ZnAlTeSe [I212121] by ML-r2SCAN+rVV10 => net magnetic moment μ 0.000 μB per atom
Sr2Fe3P2N2 [P-1] by ML-r2SCAN => net magnetic moment μ 0.000 μB per atom
PbGeO2 [Cmcm] by ML-r2SCAN+U+rVV10 => net magnetic moment μ 0.000 μB per atom
HgTe3 [P21/m] by ML-HSEsol => net magnetic moment μ 0.000 μB per atom
C30H34 [P-1] by ML-r2SCAN => net magnetic moment μ 0.001 μB per atom
Al2NiH [R-3m] by ML-PBEsol => net magnetic moment μ 0.000 μB per atom
BaAl2Sn2 [I4/mmm] by ML-r2SCAN => net magnetic moment μ 0.000 μB per atom
Ti3Fe8Ga [R3m] by ML-r2SCAN => net magnetic moment μ 1.214 μB per atom
RuAg3 [I4/mmm] by ML-r2SCAN => net magnetic moment μ 0.001 μB per atom
Y2MgSiN4 [P21] by ML-HSEsol => net magnetic moment μ 0.000 μB per atom
Ca5Pb3Zr8O24 [R3] by ML-r2SCAN => net magnetic moment μ 0.000 μB per atom
La3FeSn [P4mm] by ML-r2SCAN => net magnetic moment μ 0.001 μB per atom
SrY8ZnPo3Au5 [Cm] by ML-r2SCAN => net magnetic moment μ 0.001 μB per atom
Ti4SnB2 [Amm2] by ML-r2SCAN => net magnetic moment μ 0.001 μB per atom
PbAsF [P21/m] by ML-r2SCAN => net magnetic moment μ 0.000 μB per atom
AlB2P2N [P3m1] by ML-r2SCAN => net magnetic moment μ 0.000 μB per atom